Machine-learning estimates, not calculations

orthorhombic MgTi2O5(001) covered by monoclinic GdNbO4(010)
functional: ML-predicted r2SCAN+rVV10
ideal work of separation: 1.1 J m⁻²

cubic Na2Te(110) covered by TiO2(101) [I41/amd]
functional: ML-predicted r2SCAN+rVV10
ideal work of separation: 0.7 J m⁻²